Predictions of a model fitted to DFT (not first-principles results)

| Compound | Symmetry | Theory | Direct absorption coefficient at 589 nm [per μm] |
|---|---|---|---|
| Cs2 I3 Mn2 N1 O5 Ru1 | P-1 | ML-r2SCAN shifted to the HSE06 gap | 0.2 |
| Br1 F5 K2 Tc1 | I4mm | ML-r2SCAN+rVV10 shifted to the HSE06 gap | 0.0 |
| Fe1 O8 Tl1 W2 | P-3m1 | ML-r2SCAN+U shifted to the HSE06 gap | 0.0 |
| Cs2TiO(V2O7) | P212121 | ML-r2SCAN shifted to the HSE06 gap | 0.0 |
| Ag1 Ca1 Cl6 Sc1 | P-31c | ML-r2SCAN+rVV10 shifted to the HSE06 gap | 0.0 |
| Fr12YSc3Bi8S24 | P2/m | ML-r2SCAN shifted to the HSE06 gap + spin-orbit coupling | 1.5 |
| Ge1 Nb1 O4 | I4_1md | ML-r2SCAN+U shifted to the HSE06 gap | 1.7 |
| As2 Ba1 Be1 Mg1 | C2 | ML-r2SCAN+rVV10 shifted to the HSE06 gap | 3.8 |
| P10H16N2S2 | C2/c | ML-r2SCAN+rVV10 shifted to the HSE06 gap | 0.0 |
| Bi3 Sb1 Te6 | P2_1/m | ML-r2SCAN+rVV10 shifted to the HSE06 gap | 58.3 |
| ordered LaTa0.875Nb0.125O4 | Pbca | ML-r2SCAN shifted to the HSE06 gap | 0.0 |
| BaInNbO5 | C2/c | ML-r2SCAN shifted to the HSE06 gap | 0.0 |
| O2 Sb2 Se3 Sr2 | C2/m | ML-r2SCAN shifted to the HSE06 gap | 21.6 |
| F1 In1 O3 Se1 | P2_1/m | ML-r2SCAN shifted to the HSE06 gap | 0.0 |
| C24H20Br6O2 | P-1 | ML-r2SCAN+rVV10 shifted to the HSE06 gap | 0.1 |
| Cs6HCl3F2 | C2 | ML-r2SCAN+rVV10 shifted to the HSE06 gap | 0.0 |